Learned estimates of DFT results (not simulated directly):

Calculations on largely disordered RhIn on a-ZrO₂ with ML-r2SCAN (remark: a learned potential made the glass) yield a unrelaxed work of separation of 1.07 J/m². With ML-r2SCAN+rVV10, we obtain for amorphous N54Si46 oxynitride with 10% N (remark: a learned potential made the glass) a Young's modulus of 59 GPa. With an ML model of a learned potential, we obtain for amorphous Se60Sr40 oxynitride with 9% N a density of 4.03 g/cm³. Calculations on tetragonal Zr₃GeO₈(001) with a tetragonal W₅Si₃(110) overlayer with ML-r2SCAN+rVV10 (remark: this method failed a lab check) yield a work of separation of 2.03 J/m². Calculations on the BaTiO₃/LaScO₃ heterojunction on SrSnO₃(001) with an ML model of a dielectric-dependent hybrid + SOC (remark: this method failed a lab check) yield a hole barrier from the first layer into the second of 0.33 eV. Calculations on the (112) surface of ZnNiPtO4 (space group Imma) (from the bulk band edges) with ML-r2SCAN+U yield an ionization energy of 5.79 eV. With ML-r2SCAN with hybrid band edges, we obtain for amorphous Dy0.9Ga0.1O1.5 on GaN (remark: a learned potential made the glass; this method failed a lab check; 4f levels left out) an electron barrier of 1.21 eV. Calculations on monolayer PbI2 on Au(100) with ML-r2SCAN+rVV10 with HSE06 band edges (remark: this method failed a lab check) yield an electron barrier of 0.24 eV. With ML-G0W0 with spin-orbit coupling, we obtain for Ba3LaBiS6 (space group R-3c) a predicted band gap of 3.02 eV. With ML-r2SCAN+rVV10, we obtain for a pair of Sr_Ga and Ga_Sr antisite defects in SrGa₂O₄ (space group C2/m) (charge: 0) an energy to exchange two nearby atoms of 3.43 eV. Calculations on the cubic TiCoSb(100)/cubic BaZrO₃(100) interface with ML-r2SCAN+rVV10 with HSE06 band edges yield a valence offset (film less substrate) of 2.41 eV. With ML-r2SCAN+rVV10, we obtain for monolayer SnS on CoSi2(111) a unrelaxed work of separation of 0.79 J/m². Calculations on a-(Ga₂O₃)₀.₂₈₂(SnO₂)₀.₃₉₇(ZnO)₀.₁₉₂(HfO₂)₀.₁₂₈ with ML-r2SCAN+rVV10 (remark: a learned potential made the glass) yield a formation energy of -2.06 eV/atom. With ML-r2SCAN, we obtain for a-(Ta₂O₅)₀.₅₆₅(Ga₂O₃)₀.₁₇₄(GeO₂)₀.₂₆₁ (remark: a learned potential made the glass) a static dielectric constant of 14.1. Calculations on GaTa₁₁Ca₁₂ (space group R32) with ML-LDA yield a bulk modulus of 42.5 GPa. With ML-r2SCAN, we obtain for CsO (space group I4₁/acd) a hole mass of 3.4 m_e. With ML-HSE06, we obtain for Dy(Sr) in Sr₂V₂O₇ (space group Imma) (remark: further charges may be stable; 4f levels left out) a transition level above valence band (+1/0) of 2.51 eV. With ML-r2SCAN+U, we obtain for Y₄CoIn₃O₁₂ (space group P1̄) (remark: without LO-TO splitting) a highest zone-center phonon frequency of 647 cm-1. With ML-r2SCAN+rVV10 with HSE06 band edges, we obtain for cubic CoCr₂O₄(110) contacted by cubic TmIn₃(110) (remark: this method failed a lab check; 4f levels left out) an electron barrier of 1.65 eV. Calculations on SrMn₆Ge₆ (space group Cmmm) with ML-r2SCAN yield a plasma frequency of 2.22 eV. With ML-r2SCAN, we obtain for the (311) ScRhAgIn surface (space group F4̄3m) a work function of 3.86 eV. Calculations on the Zn(0001)/TaC(110) interface with ML-r2SCAN+rVV10 (remark: this method failed a lab check) yield a work of separation of 2.78 J/m². Calculations on SnSe₂ monolayer on a NiTe₂ electrode with ML-r2SCAN+rVV10 yield a unrelaxed work of separation of 0.32 J/m². With ML-r2SCAN, we obtain for a neutral Mn vacancy in CdMn3Se4 (space group P-43m) (Mn-rich) a formation energy of 3.53 eV.